Approximate values from a learned model for real and hypothetical materials.

When Ni3P(110) (I-4)/TiTe2(0001) (P-3m1) is calculated with ML-r²SCAN+rVV10 (remark: this method failed a lab check), the work of separation is 1.00 J/m².

When AgSbF6(100) (Ia-3)/P(010) (Cmce) is calculated with ML-r²SCAN+rVV10 (remark: this method failed a lab check), the work of separation is 0.39 J/m².